Estimated by a model fitted to DFT

Task: estimate the surrogate HSE06 result for Br substituting for As paired with a V_As vacancy in In0.5Ga0.5As, with In and Ga in alternate (001) planes (the real alloy is mostly random) (remark: shallow levels aren't counted).
Answer: thermodynamic +3/+1 level above the valence band 0.44 eV